In place of calculations or measurements, all entries below give a machine-learned model's estimate of what the named method would yield. Some random noise has been added.

Entry for Ta-ended TaN(0001) (ε-TaN structure) coated with Ni(001), with a sheet density of 2.1e14 S atoms per cm² at the boundary (remark: this method has passed no lab check, and failed one on pairs that react): ML-r2SCAN+rVV10 relaxed work of separation (impurity left on the energetically preferred surface) = about 4.6 J/m2.
The ML-HSE06 result for the binding energy of 3C-SiC containing an extra B atom between lattice sites and the Cr-on-Si substitution as nearest neighbours (remark: all defects neutral) is 2.02 eV.
Within the ML-r2SCAN approximation, the relaxed separation energy per unit area for Ru(0001) bonded to BaO-ended cubic perovskite-type BaSnO3(001) with 7.9e14 B atoms per square centimetre in between (remark: not checked against measurements) takes the value 2.3 J/m2.
We report the ML-HSE06 defect-pair binding energy (all species neutral, positive for attraction) for substitutional W on the Ge site with an extra Ta atom between lattice sites as its nearest neighbour in GeO2 (P42/mnm) as 1.5 eV.
The neutral complex binding energy that ML-HSE06 assigns to a single Ti adatom with Mn occupying one Te site as its nearest neighbour in monolayer MoTe2 is about 0.76 eV.
Going by ML-HSE06, the pair binding energy (energy of the isolated neutral defects minus that of the neutral pair) for Co at a site normally held by Ge as a nearest neighbour of P substituting for Si in SiGe should be 1.89 eV.
